Machine-learning estimates for possibly hypothetical materials (not calculations)

Calculations on Ra2SnTeSe5 (space group Cmc21, #36) with ML-HSE yield an estimated VBM–CBM gap of 0.00 eV.
With ML-r²SCAN, we obtain for CaHo3Pd2 (space group Fd-3m, #227) a ΔHf of -0.61 eV per atom.